Values estimated by a neural network for real and hypothetical materials (not simulated directly)

| crystal | symmetry | system | functional | remark | result |
|---|---|---|---|---|---|
| BaAg2Se2 | #15 | temp. 300 K | ML-r2SCAN+rVV10 | - | lattice thermal conductivity κ_pure of isotopically pure material 0.57 W m-1 K-1 |
| ML MoSi2N4 on a Re (0001) electrode | - | - | ML-r2SCAN+rVV10 with HSE06 band edges | this method failed a lab check | barrier height ΦBn 0.29 eV |
| NbIr (100) (P4/mmm)/Cu2CdGeSe4 (103) (I-42m) interface | - | - | ML-r2SCAN+rVV10 | this method failed a lab check | interfacial work of separation 2.95 J m-2 |
| RhRuPt | #107 | (103) surface plane | ML-r²SCAN | - | E_ads of NH3 (r2SCAN) -1.19 eV |